Approximate values from a learned model for possibly hypothetical materials.

When the Lu3Si5/AlGaN2(000-1) interface is calculated with ML-r²SCAN, the interfacial energy γ is 0.03 J m⁻².
We ran ML-r²SCAN+rVV10 on ZnO-SnO2-Ga2O3 glass (36.8 mol% SnO2 and 5.3 mol% Ga2O3, balance ZnO) (remark: a learned potential made the glass) and found that its modulus of elasticity in tension is 112 GPa.
We ran ML-r²SCAN on the (101) surface of SrMgAl2Si2N6 (P21) and found that its IP is 4.10 eV.
When rhombohedral LaAlO3(10-11) with a trigonal BaMg2P2(0001) overlayer is calculated with ML-r²SCAN+rVV10 (remark: this method failed a lab check), the work of separation (WoS) is 1.15 J m⁻².
When V_Ca[0] in Ca3In2P4 (#15) (Ca-rich growth conditions) is calculated with ML-r²SCAN+rVV10, the energy of formation is 4.41 eV.
We ran an ML model of a dielectric-dependent hybrid + spin-orbit coupling on the BaHfxGe1−xO3 (x = 0.75)/AgTaO3 heterojunction, coherently strained to (001)-oriented La0.5Y0.5ScO3 (remark: this method failed a lab check) and found that its valence-band edge of BaHf0.75Ge0.25O3 above that of AgTaO3 is -0.88 eV.
We ran ML-r²SCAN+rVV10 on VN(100)/TiS3 monolayer and found that its unrelaxed work of adhesion is 0.79 J m⁻².
When Al2SbAs (#115) is calculated with ML-HSE06, on the structure from r²SCAN+rVV10, the high-frequency dielectric constant (HSE06) is 9.1.
We ran ML-r²SCAN+rVV10 on BiPd2F8 (C2/m) and found that its formation energy is -1.79 eV per atom.
We ran ML-r²SCAN with HSE06 band edges on the HfNi2Si2/α-Ga2O3(0001) interface (remark: this method failed a lab check) and found that its n-SBH is 0.16 eV.
We ran ML-r²SCAN on Ca and Mo on each other's sites in CaMoC2 (I-42d) (charge: 0) and found that its defect formation energy E_form of a closely spaced antisite pair is 4.27 eV.
When a stack with a mixed oxide of niobium (75%) and yttrium (25%) between amorphous SiO2 and amorphous HfO2 is calculated with ML-r²SCAN (remark: a learned potential made the glass; this method failed a lab check; the HfO2 is largely crystalline), the ΔV_th is -0.183 V.